Output of a DFT surrogate.

We ran ML-r2SCAN meta-GGA on amorphous Si96Ta4 oxynitride with 25% N (remark: a learned potential made the glass) and found that its estimated gap with tail states is 2.95 eV.
We ran ML-HSE06 hybrid DFT on amorphous silicon strontium oxide (Si$_{0.84}$Sr$_{0.16}$O$_{1.84}$) (remark: a learned potential made the glass) and found that its estimated gap with tail states is 5.47 eV.
When amorphous S-Ge-Te (9 at.% Ge and 7 at.% Te, balance S) is calculated with ML-r²SCAN+D3 (remark: a learned potential made the glass), the estimated gap without tail states is 2.10 eV.
We ran ML-HSE06 hybrid DFT on amorphous Al42Si41Sr17 oxide (remark: a learned potential made the glass) and found that its estimated gap with tail states is 5.46 eV.
We ran ML-HSE06 hybrid DFT on amorphous Si88Sc12 oxynitride with 28% N (remark: a learned potential made the glass) and found that its estimated gap with tail states is 4.41 eV.
When amorphous Se-Ga-Si (13 at.% Ga and 12 at.% Si, balance Se) is calculated with ML-HSE06 hybrid DFT (remark: a learned potential made the glass), the estimated gap without tail states is 2.13 eV.
When amorphous Si97Co3 oxynitride with 19% N is calculated with ML-HSE06 hybrid DFT (remark: a learned potential made the glass), the estimated gap with tail states is 4.44 eV.
When amorphous SiTaON (19.1 at.% Si, 13.8 at.% Ta, 55.7 at.% O and 11.4 at.% N) is calculated with ML-r2SCAN meta-GGA (remark: a learned potential made the glass), the estimated gap with tail states is 2.77 eV.
When amorphous Cr53S31Y16 oxynitride with 40% N is calculated with ML-r2SCAN meta-GGA (remark: a learned potential made the glass), the estimated gap with tail states is 2.09 eV.
When amorphous Ge-Se-Te-Si (26 at.% Se, 18 at.% Te and 11 at.% Si, balance Ge) is calculated with ML-HSE06 hybrid DFT (remark: a learned potential made the glass), the estimated gap without tail states is 1.56 eV.
We ran ML-HSE06 hybrid DFT on amorphous La47Si29Al24 oxide (remark: a learned potential made the glass) and found that its estimated gap with tail states is 5.52 eV.
We ran ML-HSE06 hybrid DFT on amorphous Si74Mg26 oxide (remark: a learned potential made the glass) and found that its estimated gap with tail states is 5.58 eV.
We ran ML-r²SCAN+D3 on amorphous S-As-Sb (24 at.% As and 16 at.% Sb, balance S) (remark: a learned potential made the glass) and found that its estimated gap without tail states is 1.94 eV.
We ran ML-r2SCAN meta-GGA on amorphous scandium silicon aluminum oxide (Sc$_{0.63}$Si$_{0.24}$Al$_{0.13}$O$_{1.62}$) (remark: a learned potential made the glass) and found that its estimated gap with tail states is 4.23 eV.
When amorphous Se-Ga-Sb-Te (24 at.% Ga, 16 at.% Sb and 16 at.% Te, balance Se) is calculated with ML-HSE06 hybrid DFT (remark: a learned potential made the glass), the estimated gap without tail states is 1.95 eV.
We ran ML-HSE06 hybrid DFT on amorphous As33Te67 (remark: a learned potential made the glass) and found that its estimated gap without tail states is 1.26 eV.
We ran ML-r²SCAN+D3 on amorphous S-Ga-Ge-Si-Se (30 at.% Ga, 14 at.% Ge, 11 at.% Si and 3 at.% Se, balance S) (remark: a learned potential made the glass) and found that its estimated gap without tail states is 1.84 eV.
We ran ML-r2SCAN meta-GGA on glassy 45.5Y<sub>2</sub>O<sub>3</sub>–33Ta<sub>2</sub>O<sub>5</sub>–21.4SiO<sub>2</sub> (mol%) (remark: a learned potential made the glass) and found that its estimated gap with tail states is 4.04 eV.
When amorphous Te-Se-Sb-Ge (17 at.% Se, 14 at.% Sb and 12 at.% Ge, balance Te) is calculated with ML-r²SCAN+D3 (remark: a learned potential made the glass), the estimated gap without tail states is 1.04 eV.
When amorphous As43Al32Sr21Ti4 oxide is calculated with ML-HSE06 hybrid DFT (remark: a learned potential made the glass), the estimated gap with tail states is 4.85 eV.
We ran ML-HSE06 hybrid DFT on amorphous As-Ge-Se-Te (33 at.% Ge, 16 at.% Se and 10 at.% Te, balance As) (remark: a learned potential made the glass) and found that its estimated gap without tail states is 1.52 eV.
We ran ML-HSE06 hybrid DFT on amorphous Si68Ti19Th13 oxynitride with 21% N (remark: a learned potential made the glass) and found that its estimated gap with tail states is 3.39 eV.
We ran ML-HSE06 hybrid DFT on amorphous silicon scandium aluminum yttrium oxide (Si$_{0.43}$Sc$_{0.33}$Al$_{0.18}$Y$_{0.06}$O$_{1.715}$) (remark: a learned potential made the glass) and found that its estimated gap with tail states is 5.60 eV.
We ran ML-HSE06 hybrid DFT on amorphous As-Te-Si (15 at.% Te and 15 at.% Si, balance As) (remark: a learned potential made the glass) and found that its estimated gap without tail states is 1.67 eV.